ML estimates for possibly hypothetical materials.

crystal, space group, system, theory, remark, result
trigonal Mg32Ti4GeN3, "P-3m1, #164", -, ML-r2SCAN meta-GGA, -, K0 50.6 GPa
monolayer phosphorene/Ta2Se interface, -, -, ML-r²SCAN+rVV10 with HSE06 band edges, this method failed a lab check, n-type SBH 0.31 eV
trigonal YbP2RuH8, "P-3m1, #164", -, ML-r2SCAN meta-GGA, -, formation enthalpy -0.34 eV/atom
amorphous Si71Ti16Sr13 oxide, -, -, ML-r2SCAN meta-GGA, a learned potential made the glass, static dielectric constant 6.59
Ag(SeO2)(AsF6), P21/c, -, ML-r2SCAN meta-GGA, -, K0 19.9 GPa
tetragonal CaLa2O4, "I41/a, #88", "V_{O} migration, ion charge: -2, path: the easiest", ML-r²SCAN on a learned potential's paths, -, migration barrier 0.51 eV
Ti2MnIn, P4/mmm, -, ML-r2SCAN meta-GGA, -, K0 112 GPa
Tl3Pb2UTe6, C2/m, -, ML-DD-r²SCANH with spin-orbit coupling, -, estimated band-gap energy 0.79 eV